formula  space group  system  theory  E_surf [J m⁻²]
C10H14N2O6S2(1 0 -2) surface  No. 14  -  ML-r2SCAN+rVV10  0.2
MoSi8As7Se8  P1  (01-1) surface  ML-r2SCAN+rVV10  0.2
VHgAl(0 0 1) surface  No. 129  -  ML-PBEsol  0.6
SrGe4Te4Se(21-31) surface  No. 160  -  ML-r2SCAN+rVV10  0.4